Estimates, from a fitted model

Does anyone have the ML-estimated Poisson's ratio of MgLi10N4 handy?
It's 0.23.